Estimated by a model fitted to DFT

At the estimated r²SCAN+rVV10 level, Ho2O2Se (0001) [P-3m1] with a V (111) [Im-3m] overlayer (remark: this method failed a lab check: work of separation) shows a work of separation of 2.28 J m⁻².
At the estimated r²SCAN+rVV10 level, ThRh3 (110) [Pm-3m] with a Nb3B4 (001) [Immm] overlayer shows a work of separation of 5.21 J m⁻².
At the estimated r²SCAN+rVV10 level, YScO3 (100) [Pnma] with a HoMg (100) [Pm-3m] overlayer (remark: this method failed a lab check: work of separation) shows a work of separation of 1.88 J m⁻².
According to estimated r²SCAN+rVV10, GaPO4 (0001) [P3121] with a PdGe (101) [Pnma] overlayer (remark: this method failed a lab check: work of separation) has a work of separation of 1.63 J m⁻².
According to estimated r²SCAN+rVV10, HfB2 (0001) [P6/mmm] with a ZrIr3 (111) [Pm-3m] overlayer has a work of separation of 5.91 J m⁻².
At the estimated r²SCAN+rVV10 level, FePt (101) [P4/mmm] with a Fe4N (111) [Pm-3m] overlayer shows a work of separation of 5.08 J m⁻².
At the estimated r²SCAN+rVV10 level, P63/mmc Be(0001) on Imma Zn2SnO4(101) [spinel (111)] (remark: this method failed a lab check: work of separation) shows a work of separation of 2.39 J m⁻².
At the estimated r²SCAN+rVV10 level, InSe (0001) [P63/mmc] with a Mo (111) [Im-3m] overlayer (remark: this method failed a lab check: work of separation) shows a work of separation of 1.68 J m⁻².